A fitted model's guesses for known or invented materials (not first-principles results).

[ML-r2SCAN+rVV10 with HSE06 band edges] NaDySe2 (R-3m), H on Se's site (remark: further charges may be stable; 4f levels left out): transition level above valence band (+1/0) = 1.74 eV